Estimates, from a fitted model

compound | ML-estimated band gap [eV]
CoCu4Ge2S7 1.51
CrGe2 0.36
AgHoSrSe3 2.17
TlIn2GaGeS5 2.30
HfSe2I12 1.36
Cu1.77Mn0.23O 2.34
CuCa3Sb2O9 2.77
NaDy0.99As0.01O2 5.72
HfK2Br6 3.90
Cs3VO4 4.05
Te4As2SeO2F12 2.78
ZnPr2TiO6 3.35
Nb2CaP2O9 3.47
I-42m Ag2HgSnS4 1.26
LaRbS4Si 3.91
CsSn0.44W1.56O6 3.56
CdO6RbY3 4.42
In0.59Ga1.41O3 4.01
Ba2LaAg4.92Cs0.08S6 2.00
Cu0.7Na0.3TaN2 1.42
Cs2In0.25Al0.75KBr6 4.30
CdCsLaS3 3.34
LuNdO3 5.43
SnMnAg2S4 1.87
C2/c K0.25EuRb0.75W2O8 3.92
CuAlCsS3 2.33
Hg4As2Br3 1.63
I-42d YNaSe2 3.25
TbCeO3 2.69
GaAg3O3 1.86
CuHg3Se2Cl4 1.86
Cd0.6Ca0.4O 3.25